{"compound": "Ca3 Ga3 Ge2 Nb1 O14", "space_group": "P321", "method": "ML-DFT (r2SCAN)", "r2SCAN Eg w/o SOC [eV]": 4.09}